Properties predicted by machine learning for materials that may not exist.

- Sr$_{2}$Si$_{3}$O$_{8}$ (P2$_{1}$/c): ML-r2SCAN predicted least direct gap slope with log volume -3.8 eV
- Cu$_{3}$Zn(OH)$_{6}$F$_{2}$ (P-3m1): ML-r2SCAN+rVV10 predicted least direct gap slope with log volume 0.6 eV
- Ba$_{2}$InF$_{8}$ (P-1): ML-r2SCAN+U predicted least direct gap slope with log volume 0.6 eV
- Ba$_{6}$CdSi$_{7}$Ag$_{2}$Te$_{7}$ (I-42m): ML-r2SCAN predicted least direct gap slope with log volume 0.7 eV
- K3H5P4O14 (C2/c): ML-r2SCAN predicted least direct gap slope with log volume -3.5 eV
- LiNiCl$_{3}$ (P6$_{3}$/mmc): ML-r2SCAN+U+rVV10 predicted least direct gap slope with log volume 0.5 eV
- Y$_{2}$MoO$_{3}$(SO$_{3}$)$_{3}$ (P-1): ML-r2SCAN predicted least direct gap slope with log volume -0.3 eV
- Ba$_{3}$Fe$_{2}$O$_{6}$ (I4/mmm): ML-r2SCAN predicted least direct gap slope with log volume -0.3 eV
- CrTa$_{3}$O$_{8}$ (Cm): ML-r2SCAN+U predicted least direct gap slope with log volume 0.9 eV
- Ag$_{2}$HVO$_{4}$ (P3$_{1}$12): ML-r2SCAN predicted least direct gap slope with log volume 1.6 eV
- BaFe$_{2}$Nb$_{2}$(VO$_{4}$)$_{6}$ (R3): ML-r2SCAN+U predicted least direct gap slope with log volume -1.2 eV
- Y$_{2}$SiO$_{4}$(CO$_{3}$) (P-1): ML-r2SCAN predicted least direct gap slope with log volume -3.8 eV
- C$_{8}$H$_{16}$Cl$_{4}$Te$_{4}$Sn (P-1): ML-r2SCAN+rVV10 predicted least direct gap slope with log volume 0.6 eV
- Cs$_{2}$Pd$_{3}$Se$_{4}$ (Fmmm): ML-r2SCAN+rVV10 predicted least direct gap slope with log volume 0.6 eV
- Pr$_{2}$Pa$_{2}$O$_{7}$Br$_{2}$ (C2/m): ML-r2SCAN (remark: 4f levels left out) predicted least direct gap slope with log volume -1.2 eV
- triphosphorus pentanitride (C2/c): ML-r2SCAN predicted least direct gap slope with log volume -4.3 eV
- AlTi2SbO6 (P1): ML-r2SCAN+U predicted least direct gap slope with log volume 1.6 eV
- Li$_{6}$Nd(BO$_{3}$)$_{3}$ (P2$_{1}$/c): ML-r2SCAN (remark: 4f levels left out) predicted least direct gap slope with log volume -4.1 eV
- C$_{8}$H$_{16}$Br$_{4}$Se$_{4}$Sn (Cmcm): ML-r2SCAN+rVV10 predicted least direct gap slope with log volume 0.1 eV
- Ba$_{8}$Zn$_{4}$Te$_{3}$Se$_{6}$S$_{3}$ (P-1): ML-r2SCAN+rVV10 predicted least direct gap slope with log volume 1.1 eV
- Sn$_{2}$O$_{4}$Se (Cc): ML-r2SCAN+rVV10 predicted least direct gap slope with log volume -0.4 eV
- Eu2Be2O5 (P42/m): ML-r2SCAN+U predicted least direct gap slope with log volume -1.0 eV
- Si$_{5}$P$_{4}$ (Cmce): ML-r2SCAN+rVV10 predicted least direct gap slope with log volume 2.5 eV
- C2H3N (P21/c): ML-r2SCAN predicted least direct gap slope with log volume 1.6 eV
- Zn2In2NbN5 (P1): ML-r2SCAN predicted least direct gap slope with log volume -2.6 eV
- BaZnZr$_{2}$N$_{4}$ (Cmcm): ML-r2SCAN predicted least direct gap slope with log volume 2.0 eV
- ZnGa4Sb4Se (R3m): ML-r2SCAN+rVV10 predicted least direct gap slope with log volume -5.4 eV
- Ba2ZrTiS6 (R-3m): ML-r2SCAN predicted least direct gap slope with log volume 2.5 eV
- Ca$_{2}$GaWSe$_{6}$ (P2$_{1}$/c): ML-r2SCAN+U predicted least direct gap slope with log volume 0.6 eV
- RbNaPdF6 (P312, trigonal): ML-r2SCAN predicted least direct gap slope with log volume -0.4 eV
- Ag$_{2}$HfSe$_{2}$S (C2/m): ML-r2SCAN predicted least direct gap slope with log volume 1.4 eV
- Zn$_{2}$AlSbN$_{4}$ (Pc): ML-r2SCAN+rVV10 predicted least direct gap slope with log volume -4.1 eV